## Nb15Al3Ta2 (R-3)
ML-r2SCAN results
heat of formation: -0.11 eV atom⁻¹